{"compound": "RuTe", "space_group": "#194", "method": "ML-r2SCAN", "electron-phonon resistivity at 300 K [uOhm cm]": 40.6}
{"compound": "Ti₄SiN₂", "space_group": "#63", "method": "ML-r2SCAN", "electron-phonon resistivity at 300 K [uOhm cm]": 48}
{"compound": "Ba3Pd2Ni2", "space_group": "R-3m", "method": "ML-PBEsol", "electron-phonon resistivity at 300 K [uOhm cm]": 38.2}
{"compound": "TiFeGe", "space_group": "Ima2", "method": "ML-r2SCAN", "electron-phonon resistivity at 300 K [uOhm cm]": 99}
{"compound": "Y₂Zr₃Ti₂B₈C", "space_group": "#25", "method": "ML-r2SCAN", "electron-phonon resistivity at 300 K [uOhm cm]": 29.5}
{"compound": "BaPdCd₂", "space_group": "#63", "method": "ML-r2SCAN", "electron-phonon resistivity at 300 K [uOhm cm]": 32.7}
{"compound": "ErCuIn", "space_group": "#62", "method": "ML-r2SCAN", "electron-phonon resistivity at 300 K [uOhm cm]": 31.4}
{"compound": "V₆Ni₄Pt₃Rh", "space_group": "#65", "method": "ML-r2SCAN", "electron-phonon resistivity at 300 K [uOhm cm]": 28.8}
{"compound": "CaPdGe", "space_group": "#14", "method": "ML-r2SCAN", "electron-phonon resistivity at 300 K [uOhm cm]": 64}
{"compound": "HfNbSi", "space_group": "#62", "method": "ML-r2SCAN", "electron-phonon resistivity at 300 K [uOhm cm]": 33.0}
{"compound": "Y₂Al₄Zn₅Mo₅", "space_group": "#139", "method": "ML-r2SCAN", "electron-phonon resistivity at 300 K [uOhm cm]": 52}
{"compound": "Mg₂Ni₅GaB₂", "space_group": "#127", "method": "ML-PBEsol", "electron-phonon resistivity at 300 K [uOhm cm]": 18.2}
{"compound": "ScNiIr", "space_group": "#63", "method": "ML-r2SCAN", "electron-phonon resistivity at 300 K [uOhm cm]": 27.1}
{"compound": "RbMnNb2Se7", "space_group": "Pmm2", "method": "ML-r2SCAN", "electron-phonon resistivity at 300 K [uOhm cm]": 161}
{"compound": "ScMgAuAg", "space_group": "F-43m", "method": "ML-r2SCAN", "electron-phonon resistivity at 300 K [uOhm cm]": 14.9}
{"compound": "LaNiP", "space_group": "#4", "method": "ML-r2SCAN", "electron-phonon resistivity at 300 K [uOhm cm]": 129}
{"compound": "Ca₂ScNiBi₂", "space_group": "#216", "method": "ML-r2SCAN", "electron-phonon resistivity at 300 K [uOhm cm]": 70}
{"compound": "Ti6PtTe2", "space_group": "P-62m", "method": "ML-r2SCAN", "electron-phonon resistivity at 300 K [uOhm cm]": 76}
{"compound": "Ag₃ZnSn", "space_group": "#11", "method": "ML-r2SCAN", "electron-phonon resistivity at 300 K [uOhm cm]": 12.6}
{"compound": "PdBe₂", "space_group": "#194", "method": "ML-PBEsol", "electron-phonon resistivity at 300 K [uOhm cm]": 14.6}
{"compound": "Y₄Co₃Ga₁₆", "space_group": "#123", "method": "ML-r2SCAN", "electron-phonon resistivity at 300 K [uOhm cm]": 25.3}
{"compound": "Ba3Ge4", "space_group": "P-4m2", "method": "ML-r2SCAN", "electron-phonon resistivity at 300 K [uOhm cm]": 150}
{"compound": "PtSc6N4", "space_group": "I4/mmm", "method": "ML-r2SCAN", "electron-phonon resistivity at 300 K [uOhm cm]": 25.0}
{"compound": "Sn3Se2", "space_group": "I4/mmm", "method": "ML-r2SCAN", "electron-phonon resistivity at 300 K [uOhm cm]": 48}